Compound  Space group  Theory  ωp [eV]
orthorhombic V₄SiSe₄  Pbam, No. 55  ML-r2SCAN+rVV10  0.7